Surrogate-model predictions

With surrogate HSE06, we obtain for the La-Mn pair (La_Zr–Mn_Zr) in monoclinic ZrO₂ (P2₁/c) a binding energy (positive if they attract) (between neutral defects) of 0.9 eV.

Calculations on the As-Na pair (As_Si–Naᵢ) in c-Si with ML-HSE06 yield a binding energy (positive if they attract) (As_Si(+1) + Na_i(+1) + 2 e⁻ → As_Si–Na_i(0)) of 0.09 eV.

Calculations on the N-Ni pair (N_P–Niᵢ) in cubic InP (F4̄3m) with estimated HSE06 yield a binding energy (positive if they attract) (N_P(0) + Ni_i(+1) → N_P–Ni_i(+1)) of 0.19 eV.

With estimated HSE06, we obtain for the Mn-Mn pair (Mn_Ga–Mn_Ga) in hexagonal GaN a binding energy (positive if they attract) (Mn_Ga(0) + Mn_Ga(+1) → Mn_Ga–Mn_Ga(+1)) of 0.55 eV.

Calculations on the Cr-Sb pair (Cr_Si–Sb_Si) in 3C-SiC with ML-predicted HSE06 yield a binding energy (positive if they attract) (Fermi level at mid-gap) of 0.07 eV.

With surrogate HSE06, we obtain for the Mn-Cl pair (Mn_Al–Clᵢ) in wurtzite AlN (P6₃mc) a binding energy (positive if they attract) (Mn_Al(-1) + Cl_i(-1) → Mn_Al–Cl_i(-2)) of 0.14 eV.

With ML-predicted HSE06, we obtain for the Ag-Mg pair (Ag_B–Mg_B) in BN (F4̄3m) a binding energy (positive if they attract) (Ag_B(+1) + Mg_B(0) → Ag_B–Mg_B(+1)) of 1.2 eV.

Calculations on the P-Ti pair (P_Si–Ti_Si) in zircon (ZrSiO₄) with ML-estimated HSE06 yield a binding energy (positive if they attract) (Fermi level at mid-gap) of 0.1 eV.

Calculations on the B-H pair (B_C–Hᵢ) in C (Fd3̄m) with surrogate HSE06 yield a binding energy (positive if they attract) (B_C(-1) + H_i(0) → B_C–H_i(-1)) of -0.21 eV.

With ML-HSE06, we obtain for the Ga-Li pair (Ga_O–Li_Zn) in wurtzite ZnO a binding energy (positive if they attract) (Ga_O(+1) + Li_Zn(-1) → Ga_O–Li_Zn(0)) of 1.12 eV.

With ML-estimated HSE06, we obtain for B on Si's site next to interstitial O in alpha-quartz SiO2 (P3221) a binding energy (positive if they attract) (B_Si(-1) + O_i(-2) → B_Si–O_i(-3)) of -1.65 eV.

Calculations on the In-C pair (In_Ge–Cᵢ) in α-Ge with surrogate HSE06 yield a binding energy (positive if they attract) (Fermi level at the valence band's top) of 0.76 eV.

With ML-HSE06, we obtain for the Fe-I pair (Fe_Ga–I_O) in beta-Ga₂O₃ a binding energy (positive if they attract) (Fe_Ga(+1) + I_O(+1) → Fe_Ga–I_O(+2)) of 0.28 eV.

Calculations on Nb on Al's site next to Zn on La's site in rhombohedral LaAlO3 (R-3c) with ML-estimated HSE06 yield a binding energy (positive if they attract) (Nb_Al(0) + Zn_La(-2) → Nb_Al–Zn_La(-2)) of 0.69 eV.

Calculations on the C-Ge pair (C_O–Ge_Sn) in α-SnO (P4/nmm) with surrogate HSE06 yield a binding energy (positive if they attract) (C_O(+4) + Ge_Sn(0) → C_O–Ge_Sn(+4)) of 0.82 eV.

With ML-predicted HSE06, we obtain for the C-Si pair (C_O–Si_Ge) in rutile GeO₂ (P4₂/mnm) a binding energy (positive if they attract) (C_O(0) + Si_Ge(0) → C_O–Si_Ge(0)) of 0.02 eV.

Calculations on the vacancy-Cr pair (V_Ga–Crᵢ) in cubic GaAs with estimated HSE06 yield a binding energy (positive if they attract) (v_Ga(-1) + Cr_i(+1) → v_Ga–Cr_i(0)) of 1.93 eV.

Calculations on the Li-O pair (Li_Ga–O_P) in 3C-GaP with ML-estimated HSE06 yield a binding energy (positive if they attract) (between neutral defects) of 2.87 eV.

With estimated HSE06, we obtain for the K-O pair (K_Hf–Oᵢ) in ferroelectric orthorhombic HfO₂ a binding energy (positive if they attract) (Fermi level at the conduction band's bottom) of 0.03 eV.

Calculations on the Sn-vacancy pair (Sn_Zn–V_Zn) in InGaZnO₄ (P2/m) (alloy in an ordered configuration) with surrogate HSE06 yield a binding energy (positive if they attract) (Sn_Zn(+2) + v_Zn(-1) → Sn_Zn–v_Zn(+1)) of 1.28 eV.

With estimated HSE06, we obtain for Cd on Zr's site next to a vacancy of Hf in HfZrO4 (Pc) (an ordered alloy) a binding energy (positive if they attract) (Cd_Zr(0) + v_Hf(0) → Cd_Zr–v_Hf(0)) of 1.26 eV.

Calculations on the Mn-Na pair (Mnᵢ–Naᵢ) in 2H-MoS₂ (P6₃/mmc) with surrogate HSE06 yield a binding energy (positive if they attract) (Mn_i(0) + Na_i(+1) + e⁻ → Mn_i–Na_i(0)) of 0.13 eV.

Calculations on Ge on Cd's site next to I on Te's site in zinc-blende CdTe (F-43m) with estimated HSE06 yield a binding energy (positive if they attract) (Ge_Cd(0) + I_Te(+1) → Ge_Cd–I_Te(+1)) of 0.45 eV.

With surrogate HSE06, we obtain for P on Mg's site next to interstitial N in MgO (Fm-3m) a binding energy (positive if they attract) (P_Mg(-1) + N_i(-1) → P_Mg–N_i(-2)) of 1.68 eV.